Machine-learning estimates, not calculations

estimated r2SCAN+rVV10 run on hexagonal ScTe(10-10)/trigonal CaZn2As2(0001) junction (remark: this method failed a lab check: work of separation) finished: work of separation = 0.31 J/m²
estimated r2SCAN+rVV10 run on cubic LiTl(110)/orthorhombic CdP2(010) junction (remark: this method failed a lab check: work of separation) finished: work of separation = 0.99 J/m²
estimated r2SCAN+rVV10 run on P6/mmm MgB2(10-11) on P63/mmc AlTi4N3(0001) finished: work of separation = 4.23 J/m²
estimated r2SCAN+rVV10 run on trigonal GeO2(10-10)/orthorhombic BiGaO3(010) junction finished: work of separation = 1.37 J/m²
estimated r2SCAN+rVV10 run on cubic Pt(100)/tetragonal NbAs(103) junction finished: work of separation = 3.62 J/m²
estimated r2SCAN+rVV10 run on hexagonal ZrB2(10-11)/cubic CdF2(110) junction (remark: this method failed a lab check: work of separation) finished: work of separation = 1.91 J/m²
estimated r2SCAN+rVV10 run on tetragonal Pd4S(100)/orthorhombic Ta3N5(001) junction (remark: this method failed a lab check: work of separation) finished: work of separation = 2.35 J/m²
estimated r2SCAN+rVV10 run on cubic Si(100)/tetragonal AuBr(001) junction finished: work of separation = 0.46 J/m²
estimated r2SCAN+rVV10 run on Mo-terminated MoB2(0001) covered by Tl(0001) (remark: this method has passed no lab check, and failed one on pairs that react) finished: work of separation = 2.24 J/m²
estimated r2SCAN+rVV10 run on trigonal Ti3O(10-11)/cubic ZnTe(110) junction (remark: this method failed a lab check: work of separation) finished: work of separation = 2.05 J/m²
estimated r2SCAN+rVV10 run on P-31c Ti6O(0001) on Cmc21 Si2N2O(010) (remark: this method failed a lab check: work of separation) finished: work of separation = 3.67 J/m²
estimated r2SCAN+rVV10 run on N-terminated ε-TaN-structured TaN(11−21) covered by Zr(0001) (remark: this method has passed no lab check, and failed one on pairs that react) finished: work of separation = 4.46 J/m²
estimated r2SCAN+rVV10 run on tetragonal CuAlTe2(001)/cubic PbS(110) junction finished: work of separation = 0.46 J/m²
estimated r2SCAN+rVV10 run on hexagonal YSi2(10-11)/cubic TiIr3(100) junction finished: work of separation = 4.6 J/m²
estimated r2SCAN+rVV10 run on Bi(0001) on O-ended PdCoO2(0001) (delafossite structure) (remark: this method has passed no lab check, and failed one on pairs that react) finished: work of separation = 1.52 J/m²
estimated r2SCAN+rVV10 run on cubic Ir(100)/cubic NbRh3(111) junction finished: work of separation = 5.59 J/m²
estimated r2SCAN+rVV10 run on cubic MgRh2O4(100)/cubic PbS(100) junction finished: work of separation = 1.63 J/m²
estimated r2SCAN+rVV10 run on cubic Au(100)/cubic CsPbBr3(100) junction (remark: this method failed a lab check: work of separation) finished: work of separation = 0.66 J/m²
estimated r2SCAN+rVV10 run on cubic ZnGa2O4(100)/rhombohedral LiCoO2(10-14) junction finished: work of separation = 1.77 J/m²
estimated r2SCAN+rVV10 run on Ca(001) on Mg-ended MgB2(0001) (aluminium diboride structure) (remark: this method has passed no lab check, and failed one on pairs that react) finished: work of separation = 1.24 J/m²
estimated r2SCAN+rVV10 run on orthorhombic WTe2(001)/orthorhombic PtSi(100) junction finished: work of separation = 0.72 J/m²
estimated r2SCAN+rVV10 run on cubic NdS(100)/monoclinic TiO(20-1) junction finished: work of separation = 1.62 J/m²
estimated r2SCAN+rVV10 run on cubic ThN(100)/orthorhombic YGe3(010) junction finished: work of separation = 2.4 J/m²
estimated r2SCAN+rVV10 run on tetragonal CoPt(101)/rhombohedral RbSmS2(0001) junction (remark: this method failed a lab check: work of separation) finished: work of separation = 0.41 J/m²
estimated r2SCAN+rVV10 run on orthorhombic Ag3Sn(001)/tetragonal ZnF2(100) junction (remark: this method failed a lab check: work of separation) finished: work of separation = 0.51 J/m²
estimated r2SCAN+rVV10 run on monoclinic Ni3Sn4(20-1)/orthorhombic Ag2BaSnSe4(010) junction (remark: this method failed a lab check: work of separation) finished: work of separation = 0.89 J/m²
estimated r2SCAN+rVV10 run on hexagonal TiB2(10-11)/orthorhombic InGaN2(010) [wurtzite (10-10)] junction (remark: this method failed a lab check: work of separation) finished: work of separation = 2.6 J/m²
estimated r2SCAN+rVV10 run on Cmcm Hf3AlN(001) on P63/mmc Zr(10-11) finished: work of separation = 4.12 J/m²
estimated r2SCAN+rVV10 run on Pm-3m ScPt(111) on P-31m Ta2N(0001) finished: work of separation = 3.98 J/m²
estimated r2SCAN+rVV10 run on Fm-3m RbH(100) on C2/m In2Ge2O7(010) finished: work of separation = 1.47 J/m²
estimated r2SCAN+rVV10 run on Pm-3m PrHg(110) on P63/mmc Ti2InN(0001) finished: work of separation = 2.71 J/m²
estimated r2SCAN+rVV10 run on Fm-3m Co(100) on I4/mmm Pa(101) finished: work of separation = 5.45 J/m²